Estimates for ideal, clean interfaces

Formula  Theory  Remark  Work of separation W_sep [J/m2]
Ti₂GaN(0001) on top of GeAsSe(001)  ML-predicted r²SCAN+rVV10  this method failed a lab check: work of separation  2.59